Surrogate-model predictions (not simulated directly)

1. non-crystalline Sn0.73Na0.27O1.595: ML-r2SCAN+rVV10 (remark: a learned potential made the glass) density 5.75 g/cm³